Values estimated by a neural network for real and hypothetical materials (not first-principles results).

| Formula | Symmetry | System | Method | Remark | Result |
|---|---|---|---|---|---|
| SrMn2TeO6 | P-1 | - | ML-DFT (r2SCAN) | - | predicted band gap 1.45 eV |
| Sr2NiMoO6 | I4/m | neutral V_O, O-rich | ML-DFT (r2SCAN) | - | formation energy 4.75 eV |
| amorphous Si80Mo10P10 oxide | - | - | ML-DFT (r2SCAN) | a learned potential made the glass | static dielectric constant 4.36 |
| Sr(111) on Hf-ended SrHfO3(101) (orthorhombic perovskite structure) | - | - | ML-r2SCAN+rVV10 | this method failed a lab check | work of separation 1.29 J/m² |